A fitted model's guesses for known or invented materials (not simulated directly):

CsMg3F9 [P6/mmm] / ML-r2SCAN / rms Fermi velocity ⟨v_F²⟩^(1/2) 1.26 ×10⁵ m/s
LiCrTiS4 [Cm] / ML-r2SCAN / atomization energy per atom 4.44 eV per atom